Calculated results with some random noise added

1. β-Ga2O3, Ga-site Sn adjacent to an O vacancy defect (Sn_{Ga}–Vac_{O}): approximate HSE06 pairing energy (positive = bound) for neutral pair from neutral constituents 0.45 eV
2. β-Si3N4, Si-site Al adjacent to a H interstitial (Al_{Si}–H_{i}): approximate HSE06 pairing energy (positive = bound) for (Al_{Si}–H_{i})^{0} formed from Al_{Si}^{-1} + H_{i}^{+1} 0.46 eV
3. wurtzite AlN (P63mc), Ca on Al's site next to Mg on Al's site: approximate HSE06 acceptor ionization energy (0/-1) 1.26 eV
4. ZrSiO4 (I4_1/amd), Zr vacancy defect adjacent to a H interstitial (Vac_{Zr}–H_{i}): approximate HSE06 (remark: the host may rearrange around v_Zr–H_i(+1)) trap level E_t − E_v (+1/-1) 1.17 eV